Predictions of a model fitted to DFT for known or invented materials (not calculations)

Task: estimate the ML-HSE result for a-Si–Al–Sc–O (22.4 at.% Si, 10.7 at.% Al, 2.5 at.% Sc and 64.5 at.% O) (remark: a learned potential made the glass).
Answer: predicted electronic gap counting tail states 5.72 eV

Q: What does ML-HSE give for a-SbTeSe (atomic ratio Sb:Te:Se = 21:44:35) (remark: a learned potential made the glass)?
A: The predicted E_gap (excl. tail states) is 1.23 eV.